Compound; Space group; Case; Method; Remark; Result
RhPb2 on Si(110), with segregated Sn; -; -; ML-DFT (r2SCAN); -; interface energy 0.2 J/m²
amorphous Zr₅₈N₄₂ (at.%, ρ = 2.986 g/cm³); -; -; ML-DFT (r2SCAN); a learned potential made the glass; static dielectric constant 18
LaCu₂ in contact with GaSb(001); -; -; ML-r2SCAN with HSE06 band edges; this method failed a lab check; electron barrier 0.1 eV
SnSi₂As₃; C2/m, No. 12; -; ML-DFT (r2SCAN); -; static dielectric constant 11
TiMg₃; Pm3̄m, No. 221; Mg diffusion via vacancies, path: the easiest; ML-r2SCAN on a learned potential's paths; -; migration barrier 0.4 eV
amorphous (Ta₂O₅)₀.₄₀₈(WO₃)₀.₅₉₂; -; -; ML-r2SCAN with HSE06's shift; "a learned potential made the glass; this method failed a lab check"; estimated Tauc gap 4.1 eV
C₁₀H₉NO₆Zn; P1̄, No. 2; -; ML-r2SCAN+rVV10; -; estimated band gap 3.2 eV
NiSi; Pnma, No. 62; (110) slab; ML-DFT (r2SCAN); -; surface energy 1.8 J/m²
YO(PO₃); P1̄, No. 2; -; ML-hybrid DFT (HSE06); -; electronic permittivity 2.9
elpasolite Cs₂NaCeF₆; -; -; ML-hybrid DFT (HSE06); -; estimated band gap 4.5 eV
amorphous (Ta₂O₅)₀.₆₉(Sc₂O₃)₀.₃₁; -; -; ML-r2SCAN+rVV10; a learned potential made the glass; Young's modulus 104 GPa
CaMg₂N₂(0001) on SiC(110) (F4̄3m), lattice match 3; -; -; ML-r2SCAN+rVV10; this method failed a lab check; work of separation 2.0 J/m²
ScSb(100)/PdF₄(010) contact; -; -; ML-r2SCAN+rVV10 with HSE06 band edges; this method failed a lab check; electron barrier 0.7 eV
AlSb(110) deposited on La₂O₂S(0001); -; -; ML-r2SCAN+rVV10 with HSE06 band edges; -; valence offset (film less substrate) 2.3 eV
BaTiO₃/KTaₓNb₁₋ₓO₃ (x = 0.5) heterojunction on SrTiO₃(001); -; -; an ML model of a dielectric-dependent hybrid with spin–orbit coupling; this method failed a lab check; hole barrier from the first layer into the second 0.5 eV
Pt; I4̄3m, No. 217; dilute P impurity; ML-DFT (r2SCAN); -; heat of solution from its element 0.0 eV
Sr₃Ti₃W₂O₁₅; P6₃, No. 173; (101̄0) slab, from the bulk band edges; ML-DFT (r2SCAN); -; ionization energy 7.3 eV
Cs₃Mn₃Hg₅H₆N₂O₁₀; P1̄, No. 2; -; ML-r2SCAN+U+rVV10; -; electron effective mass 1.1 electron masses
La3Y2Rh2; C2/m; -; ML-DFT (r2SCAN); -; plasma frequency 2.5 eV
amorphous Y₀.₄₇Si₀.₃₇Ta₀.₁₆O₁.₀₄₁N₀.₅₃₆; -; -; an ML model of a learned potential; -; density 5.1 g/cm³
La₂NbAlGa₂Ir₂; P3̄m1, No. 164; -; ML-DFT (r2SCAN); -; shear modulus 33 GPa
Cu₄Zn₂Ge; Cmmm, No. 65; (100) slab; ML-DFT (r2SCAN); -; work function 4.6 eV
amorphous Bi92W8 oxide; -; -; ML-r2SCAN+rVV10; a learned potential made the glass; formation energy -1.4 eV/atom
CoIrSi; Pnma, No. 62; (210) slab; an ML model of the study of adsorption in HSE06 (starting from r2SCAN's structures); -; adsorption energy of CH3 by HSE06 0.4 eV